Neural-network predictions (not simulated directly):

Within ML-HSE06+SOC, a GaSb₀.₆₂₅As₀.₃₇₅/GaSb heterostructure (substrate: InP(001)) (remark: this method failed a lab check) is found to have a ΔEv (GaAs₀.₃₇₅Sb₀.₆₂₅ relative to GaSb) of -0.33 eV. Se on Pt's site in Y2PtSe4 (space group P21/c) was studied in ML-DD-RSH-CAM (remark: further charges may be stable), where its (+/0) charge transition level above the VBM equals 0.55 eV. Within ML-HSE06 on a learned potential's paths, S diffusion via vacancies in orthorhombic HgBeS₂ (space group Pmn2₁) (ion charge: -2, path: the easiest) is found to have a migration barrier Em of 0.92 eV. a-Te₀.₅₃Se₀.₄As₀.₀₇ was studied in ML-r2SCAN+rVV10 (remark: a learned potential made the glass), where its formation energy per atom equals 0.10 eV atom⁻¹. Within ML-r2SCAN+rVV10 with HSE06 band edges, the RbTbSe₂(10-11)/MgSe(100) heterojunction (remark: 4f levels left out) is found to have a ΔEv (RbTbSe₂ relative to MgSe) of -0.03 eV. Within ML-r2SCAN+rVV10 with HSE06 band edges, monolayer WSi2N4 on Pb(100) (remark: this method failed a lab check) is found to have an n-SBH of 0.78 eV. Within ML-DFT (r2SCAN), tetragonal Mg₈CdSi₄Sb₂As₄ (space group I-4) is found to have a direction-averaged phonon thermal conductivity of the isotopically pure crystal at room temperature from the Boltzmann transport equation with r2SCAN of 2.34 W m⁻¹ K⁻¹. Within ML-r2SCAN+rVV10 with HSE06 band edges, the Cu vacancy in tetragonal Na₂CuNbS₄ (space group P-42m) (remark: further charges may be stable) is found to have a (0/-) charge transition level above the VBM of 0.78 eV.